Estimated by a model fitted to DFT

[ML-predicted HSE06 hybrid DFT] 4H-SiC [P63mc], Al on Si's site next to Al on Si's site: binding energy of the complex (positive = bound) for neutral pair from neutral constituents = 0.23 eV
[ML-predicted HSE06 hybrid DFT] bixbyite In2O3 [Ia-3], Be on In's site next to Nb on In's site (remark: shallow levels aren't counted): (+/2+) CTL above the VBM = 0.49 eV
[ML-predicted r2SCAN meta-GGA] rock-salt titanium(III) nitride [Fm3̄m, no. 225], As–vacancy pair moving on the Ti sublattice: migration barrier = 3.43 eV
[estimated HSE06 hybrid DFT] wurtzite AlN [P63mc], Sc on Al's site next to Si on N's site (remark: shallow levels aren't counted): (4+/5+) CTL above the VBM = 0.03 eV